None of the values below was calculated or measured; each is a machine-learned estimate of what the named method would yield. Some random noise has been added.

The interstitial binding energy (relative to the existing neutral cluster and a distant neutral interstitial, positive if bound) obtained with surrogate HSE06 for a complex of one vacancy and three Se on adjoining lattice sites in Si with the Ta interstitial attached is 1.46 eV.
Surrogate HSE06 predicts the binding energy (energy released when two neutral defects form a neutral pair) for a pair of adjacent defects in Si (Fd-3m) comprising the Sc-on-Si substitution and an extra F atom between lattice sites to be about 1.83 eV.
In surrogate r2SCAN, the segregation energy (energy change on moving the dopant from inside the semiconductor to its most stable interface site) associated with Eu on SiGe(001) with Mo at an interstitial site at the interface (remark: an idealized interface) is -2.4 eV.
According to surrogate r2SCAN, the interface segregation energy for interstitial B in the interfacial region of TiB2/Si(111) (remark: an idealized interface) equals -3.22 eV.
For a single Fe interstitial and Fe substituting for Si side by side in SiGe, ordered as zinc blende (the real alloy is random), the association energy (energy released on pairing, with all species neutral) expected from surrogate HSE06 is 1.57 eV.
With exchange and correlation described by surrogate HSE06, the pair binding energy (neutral charge states, negative if unbound) for the Ag_Si substitutional defect immediately neighbouring the Ga-on-Si substitution in SiGe, ordered as zinc blende (the real alloy is random) is 0.6 eV.
For In occupying one Si site at the boundary between SiGe(001) and a film of Ta2Si (remark: an idealized interface), the segregation energy (negative when the best interface site is more stable than a site inside the semiconductor) expected from surrogate r2SCAN is -0.5 eV.
The surrogate HSE06 value of the pair stabilization energy (energy saved by combining two neutral defects into a neutral complex) for the 1NN complex of one As atom in place of a host Zn atom with Y occupying one Zn site in ZnS (F-43m) is 0.5 eV.
